A fitted model's guesses for known or invented materials (not simulated directly):

1. Fe6Zr2LiGe7 (space group Immm, #71): ML-r2SCAN shear modulus G 80 GPa
2. RuTb2Ge2 (space group C2/m, #12): ML-r2SCAN shear modulus G 57 GPa
3. CaTh4N4 (space group P2/m): ML-r2SCAN shear modulus G 64 GPa
4. RuCoK4O6 (space group P-1, #2): ML-r2SCAN+U shear modulus G 23 GPa
5. Mg8CaBa3 (space group R3m, #160): ML-r2SCAN shear modulus G 14 GPa
6. NiLi5Se4 (space group Aea2, #41): ML-r2SCAN+U shear modulus G 16 GPa
7. Co3Cr2TiLi3Sb3 (space group P4/mmm, #123): ML-r2SCAN shear modulus G 57 GPa
8. MoAgKS4 (space group I-4, #82): ML-r2SCAN shear modulus G 8 GPa
9. In3PO3 (space group Pm): ML-r2SCAN+rVV10 shear modulus G 22 GPa
10. Ho2Zn2GaAl (space group P-6m2): ML-r2SCAN shear modulus G 62 GPa
11. TiHf2C3 (space group P21/m): ML-r2SCAN shear modulus G 187 GPa
12. PdCaGe3 (space group I4mm, #107): ML-r2SCAN shear modulus G 23 GPa
13. Ba2AsF7 (space group P21/c): ML-r2SCAN shear modulus G 19 GPa
14. Cs2Li3Au3S4 (space group P-1): ML-r2SCAN+rVV10 shear modulus G 10 GPa
15. FeTa15Zn4 (space group Aea2): ML-r2SCAN shear modulus G 69 GPa
16. Ga2CuTb (space group Cmcm, #63): ML-r2SCAN shear modulus G 56 GPa